# Learned estimates of DFT results for materials that may not exist (not calculations)

Fe1 Ge1 O5 V1 [C2/c, #15]; ML-r²SCAN+U; bulk modulus 169 GPa
BaPb2Bi2 [I4/mmm]; ML-r2SCAN; bulk modulus 34.5 GPa
V2Ga5 contact to H-terminated diamond(100); ML-r2SCAN; interface energy 1.51 J/m²
AlN(11-20) [P63mc]/SrCO3(101) [Pnma] interface; ML-r²SCAN+rVV10 with HSE06 band edges; valence offset (film less substrate) 1.69 eV
Al2 Bi1 P1 [I-42d, #122]; ML-HSE06; predicted band gap 1.55 eV
amorphous Te62La38 oxide; ML-r²SCAN+rVV10 (remark: a learned potential made the glass); density 5.63 g/cm³
Ba1 Ca1 Mg1 [P4/nmm, #129]; ML-HSE06; predicted band gap 0.00 eV
Al1 Ga1 Ir2 Si1 [P4/nmm, #129]; ML-r2SCAN; formation energy -0.69 eV/atom
C1 Hf1 O4 [I41/amd, #141]; ML-r2SCAN; electronic permittivity by r2SCAN 3.80
B2 Ti3(0001) [R-3m, #166]; ML-r2SCAN; work function 4.49 eV
Cu1 S3 Sc1 Sn1 [Cmcm, #63]; ML-r²SCAN+rVV10; mean linear thermal expansion at 300 K 16.2 ppm/K
AlxGa1−xN (x = 0.8125)/In0.125Al0.125Ga0.75N heterostructure (substrate: GaN(0001)); ML-HSE06 + SOC (remark: this method failed a lab check); hole barrier from the first layer into the second -0.53 eV
Cr1 Se4 Ta1 [P2/m, #10]; ML-r²SCAN+rVV10; predicted band gap 0.00 eV
magnesium metal [Pm-3n, #223], copper dissolved at low concentration; ML-r2SCAN; heat of solution from its element 0.19 eV
Co1 Ir3 P4 Y2 [P-4m2, #115]; ML-r2SCAN; predicted band gap 0.00 eV
Al2O3(0001) [R-3c] with a Ni2In3(0001) [P-3m1] overlayer; ML-r²SCAN+rVV10 with HSE06 band edges (remark: this method failed a lab check); electron barrier 4.52 eV
amorphous Zr0.62Si0.24Ca0.1Sr0.04O1.86; ML-r²SCAN+rVV10 (remark: a learned potential made the glass); Young's modulus 107 GPa
Mo3P on Cd2SeTe(001); ML-r²SCAN with HSE06 band edges (remark: this method failed a lab check); electron barrier 0.11 eV
Ba1 Br2 Cl2 Sr1 [P21/c, #14]; ML-r²SCAN+rVV10 (remark: without LO-TO splitting); highest zone-center phonon frequency 196 cm-1
H1 In1 O4 Se1 [P-1, #2], substitutional chlorine impurity at the oxygen site; ML-r²SCAN with HSE06 band edges (remark: further charges may be stable); transition level above valence band (+1/0) 3.11 eV
BaB2Se6(001) [Cmce]/Cu2ZnGeS4(001) [I-42m] interface; ML-r²SCAN+rVV10 (remark: this method failed a lab check); work of separation 0.36 J/m²
amorphous In48As23Se21Te8; ML-r²SCAN+rVV10 (remark: a learned potential made the glass); formation energy -0.31 eV/atom
ZnFeO2 [I-42d]; ML-r²SCAN+U and HSE06; electronic permittivity 4.24
copper [Fm-3m, #225], tungsten dissolved at low concentration; ML-r2SCAN; heat of solution from its element 2.58 eV
amorphous In11Mg43Se46; ML-r²SCAN+rVV10 (remark: a learned potential made the glass); density 4.01 g/cm³
AlSc on an a-SiO2 substrate; ML-r2SCAN (remark: a learned potential made the glass; this method failed a lab check); effective work function 3.51 eV
Zr3Co3C [Fd-3m], (100) surface; ML-r2SCAN; surface energy 2.40 J/m2
O3 Pt1 Zn1 [P31c, #159]; ML-r2SCAN; predicted band gap 1.60 eV
ruthenium metal [P63/mmc, #194], antimony dissolved at low concentration; ML-r2SCAN; heat of solution from its element 1.01 eV
Cs1 Li2 Sb1(110) [Pmmn, #59]; an ML model of the study of adsorption in HSE06 (starting from r²SCAN's structures); adsorption energy of O by HSE06 -0.34 eV
Ba1 F4 Fe1 [C2/c, #15]; ML-r²SCAN+U (remark: without LO-TO splitting); highest zone-center phonon frequency 457 cm-1
Ca2 H6 Os1 [Fm-3m, #225]; ML-HSE06; predicted band gap 4.01 eV